Estimated by a model fitted to DFT

Within surrogate r2SCAN, mobile interstitial Co carrying total charge +2 in tetragonal ZrO2 is found to have a migration enthalpy of 2.25 eV.
Within ML-predicted HSE06, Y_Zn bound to a nearest-neighbour Zn vacancy carrying total charge -1 in zinc-blende ZnTe is found to have a long-range migration barrier of 1.48 eV.
The Sr interstitial [+2] in Al2O3 in C2/m (θ-phase) was studied in ML-estimated HSE06, where its migration barrier equals 1.04 eV.
Within surrogate HSE06, Cd(i)(0) in bulk hexagonal BN is found to have a migration barrier of 0.09 eV.
Interstitial vanadium diffusion in zincblende gallium monoarsenide (q = +1) was studied in ML-r²SCAN, where its migration barrier equals 0.95 eV.
Within surrogate DFT (r2SCAN), vanadium migration by the interstitial mechanism in SiC in P63mc (4H, charge +3) is found to have a migration barrier of 2.73 eV.
The 0 state of interstitial S in ZnSe in F-43m (zinc-blende) was studied in ML-r2SCAN, where its migration energy equals 0.66 eV.
Zr atom at an interstitial site carrying total charge +2 in In2O3 in Ia-3 (bixbyite) was studied in estimated r2SCAN, where its rate-limiting migration barrier equals 1.92 eV.
Diffusing Fe interstitials carrying total charge +3 in GeO2 (rutile) was studied in ML-predicted HSE06, where its migration barrier equals 0.76 eV.
Within ML-estimated r2SCAN, interstitial Au diffusion in CaF2 in Fm-3m (fluorite-type, charge +3) is found to have an activation energy for migration of 2.31 eV.
Within surrogate r2SCAN, Te migration by the vacancy mechanism in GaP in F-43m (zinc-blende, on P's site, paired with a vacancy of P, charge -2) is found to have a rate-limiting migration barrier of 3.32 eV.
Within ML-predicted r2SCAN, Ba(Mo) diffusing via V(Mo) in Mo in Im-3m (bcc) is found to have a long-range migration barrier of 1.95 eV.
Within surrogate r2SCAN, diffusing He interstitials in charge state 0 in zinc-blende CdTe is found to have a diffusion barrier of 0.55 eV.
Within ML-estimated r2SCAN, the Sr interstitial [+2] in HfZrO4 in Pc (ordered ferroelectric) is found to have a hopping barrier for long-range diffusion of 1.99 eV.
Interstitial Al atoms with charge +1 in InGaAs2 (ordered zinc-blende) was studied in surrogate r2SCAN, where its migration enthalpy equals 0.97 eV.
Diffusing P interstitials, q = +1 in wurtzite GaN was studied in ML-estimated r2SCAN, where its migration barrier equals 1.18 eV.